ML estimates for known or invented materials.

potassium triselenide in P4̄2₁m, at T = 300 K
functional: ML-r2SCAN
percentage contribution of four-phonon processes to the scattering of heat-carrying phonons: 8.7

Ga₂S₄Te in I4/m, at T = 300 K
functional: ML-r²SCAN+rVV10
percentage contribution of four-phonon processes to the scattering of heat-carrying phonons: 7.3

SrAg2P2 in P63/mmc, at 300 K
functional: ML-r2SCAN
percentage contribution of four-phonon processes to the scattering of heat-carrying phonons: 15.7

Ag₂AsPSr₂ in P6̄m2, at T = 300 K
functional: ML-r²SCAN+rVV10
percentage contribution of four-phonon processes to the scattering of heat-carrying phonons: 13.4

As₁₅Cu₂P in C2/c, at T = 300 K
functional: ML-r²SCAN+rVV10
percentage contribution of four-phonon processes to the scattering of heat-carrying phonons: 13.1

copper hafnium tungsten sulfide (Cu₆HfWS₈) in F4̄3m, at T = 300 K
functional: ML-r2SCAN
percentage contribution of four-phonon processes to the scattering of heat-carrying phonons: 13.5

barium indium plutonium oxide (Ba₂InPuO₆) in P1̄, at T = 300 K
functional: ML-r2SCAN
percentage contribution of four-phonon processes to the scattering of heat-carrying phonons: 17.2

H₂Mg₃Mo₂O₁₀ in P1̄, at T = 300 K
functional: ML-r2SCAN
percentage contribution of four-phonon processes to the scattering of heat-carrying phonons: 16.4